In place of calculations or measurements, all entries below give a machine-learned model's estimate of what the named method would yield. Some random noise has been added.

For the binding energy (positive if they attract) (between neutral defects) of Hf on Si's site next to Mo on Si's site in diamond cubic Si (Fd-3m), estimated HSE06 yields 2.0 eV.
For manganese at an interstitial site at the interface of Ge(001) with an overlayer of LaSi (remark: an idealized interface), the segregation energy (negative when the best interface site is more stable than a site inside the semiconductor) expected from estimated r2SCAN is -2.3 eV.
Entry for Ru(0001) on C-ended W2C(110) with nitrogen at 2/3 monolayer coverage trapped beneath the film (remark: not checked against measurements): estimated r2SCAN interfacial work of separation = 2.1 J m-2.
Here the interfacial segregation energy for the S_i defect at the boundary between Si(001) and a film of Mg (remark: an idealized interface) is given by estimated r2SCAN as -3.3 eV.
Q: What is the estimated HSE06 association energy (neutral defects, isolated defects minus complex) for a F-on-O substitution paired with a H-on-O substitution in ordered Hf0.5Zr0.5O2 (Pc, #7, compositionally ordered alloy)? A: about 2.8 eV.
Result for Al(001)/HfC(110) with carbon at 8.8 atoms per nm² between film and substrate (remark: this method has passed no lab check, and failed one on pairs that react), estimated r2SCAN+rVV10 level, separation energy per unit area (after relaxation, impurity kept on the side that minimizes the energy): 2.13 J m-2.
Q: What is the estimated HSE06 trapping energy (energy released when the neutral cluster binds one more neutral interstitial) for interstitial hafnium trapped by a dopant-vacancy complex of composition S4V in diamond-cubic Ge (Fd-3m)? A: 2.9 eV.
